Estimates for ideal, clean interfaces

trigonal Sb$_2$Te(0001)/orthorhombic NiSb$_2$(010) stack | ML-predicted r²SCAN+rVV10 | work of separation: 0.51 J/m²
cubic NdPt$_2$(100)/cubic Co$_2$FeAl(100) stack | ML-predicted r²SCAN+rVV10 | work of separation: 3.81 J/m²
Pm-3m ThTe(110) on I-42d AgAlS2(110) | ML-predicted r²SCAN+rVV10 (remark: this method failed a lab check: work of separation) | work of separation: 1.14 J/m²
cubic Nb(100)/rhombohedral KLaO$_2$(0001) stack | ML-predicted r²SCAN+rVV10 (remark: this method failed a lab check: work of separation) | work of separation: 0.41 J/m²
R-3m Sb(0001) on Pm-3m LuMg(110) | ML-predicted r²SCAN+rVV10 | work of separation: 1.35 J/m²
rhombohedral Ni$_3$Se$_2$(10$\bar{1}$1)/tetragonal BaS$_3$(001) stack | ML-predicted r²SCAN+rVV10 (remark: this method failed a lab check: work of separation) | work of separation: 0.93 J/m²
Sb(0001)/SiC(11$\bar{2}$0) (4H structure) interface | ML-predicted r²SCAN+rVV10 (remark: this method failed its lab check) | work of separation: 0.88 J/m²
hexagonal YB$_2$(11$\bar{2}$0)/orthorhombic RuP$_2$(101) stack | ML-predicted r²SCAN+rVV10 (remark: this method failed a lab check: work of separation) | work of separation: 3.06 J/m²
Tl(0001)/HfGeO$_4$(001) (scheelite structure) interface | ML-predicted r²SCAN+rVV10 (remark: this method failed a lab check: a work of adhesion's change between two substrates) | work of separation: 0.5 J/m²
rhombohedral PdCoO$_2$(01$\bar{1}$5)/rhombohedral PtCoO$_2$(0001) stack | ML-predicted r²SCAN+rVV10 | work of separation: 3.74 J/m²
W(100) (Im$\bar{3}$m)/tetragonal ZnGeP$_2$(110) stack | ML-predicted r²SCAN+rVV10 (remark: this method failed a lab check: work of separation) | work of separation: 3.97 J/m²
cubic Ni(110)/orthorhombic HfSi(210) stack | ML-predicted r²SCAN+rVV10 | work of separation: 4.07 J/m²
cubic Na(110)/cubic NbRuSb(110) stack | ML-predicted r²SCAN+rVV10 (remark: this method failed a lab check: work of separation) | work of separation: 1.37 J/m²
Cmcm TaB(001) on P-3m1 La2O3(01-11) | ML-predicted r²SCAN+rVV10 (remark: this method failed a lab check: work of separation) | work of separation: 1.94 J/m²
orthorhombic NbB(111)/orthorhombic MoGe$_2$(001) stack | ML-predicted r²SCAN+rVV10 | work of separation: 3.72 J/m²
hexagonal ZrB$_2$(10$\bar{1}$1)/rhombohedral AgInO$_2$(01$\bar{1}$2) stack | ML-predicted r²SCAN+rVV10 (remark: this method failed a lab check: work of separation) | work of separation: 2.47 J/m²
I41md TaAs(103) on Fd-3m ScNi2(100) | ML-predicted r²SCAN+rVV10 | work of separation: 2.94 J/m²
trigonal Co$_2$AlSi$_2$(0001)/tetragonal CaWO$_4$(112) stack | ML-predicted r²SCAN+rVV10 (remark: this method failed a lab check: work of separation) | work of separation: 1.02 J/m²
tetragonal TiAl$_3$(101)/orthorhombic HfSi$_2$(001) stack | ML-predicted r²SCAN+rVV10 | work of separation: 3.05 J/m²
I4/mcm W2B(101) on Pnma Ni2Si(101) | ML-predicted r²SCAN+rVV10 | work of separation: 5.05 J/m²
cubic NiMnSb(110)/rhombohedral Ba$_3$Nb$_2$O$_8$(01$\bar{1}$2) stack | ML-predicted r²SCAN+rVV10 (remark: this method failed a lab check: work of separation) | work of separation: 1.19 J/m²
cubic ScRh$_3$(100)/hexagonal Os(0001) stack | ML-predicted r²SCAN+rVV10 | work of separation: 5.2 J/m²
Pnma Co2Si(100) on Pnma PtSi(011) | ML-predicted r²SCAN+rVV10 | work of separation: 3.85 J/m²
Fd-3m MgCu2(110) on Aea2 Si2CN4(100) | ML-predicted r²SCAN+rVV10 (remark: this method failed a lab check: work of separation) | work of separation: 1.56 J/m²
hexagonal MnAs(10$\bar{1}$0)/tetragonal PrOI(001) stack | ML-predicted r²SCAN+rVV10 (remark: this method failed a lab check: work of separation) | work of separation: 0.21 J/m²
cubic LaSn$_3$(111)/cubic Pb(111) stack | ML-predicted r²SCAN+rVV10 | work of separation: 1.08 J/m²
hexagonal Ti$_3$SiC$_2$(0001)/cubic YbIn(111) stack | ML-predicted r²SCAN+rVV10 | work of separation: 3.01 J/m²
P63/mmc Re(0001) on Pnma FeB(110) | ML-predicted r²SCAN+rVV10 | work of separation: 4.64 J/m²
P42/mnm TiO2(110) on Pm-3m CsAu(110) | ML-predicted r²SCAN+rVV10 | work of separation: 0.46 J/m²
cubic LaB$_6$(111)/hexagonal Si$_3$N$_4$(10$\bar{1}$0) stack | ML-predicted r²SCAN+rVV10 (remark: this method failed a lab check: work of separation) | work of separation: 1.89 J/m²
cubic PtAl(100)/tetragonal Ta$_3$B$_2$(100) stack | ML-predicted r²SCAN+rVV10 | work of separation: 3.66 J/m²
tetragonal NbAs(001)/cubic LuS(100) stack | ML-predicted r²SCAN+rVV10 | work of separation: 2.56 J/m²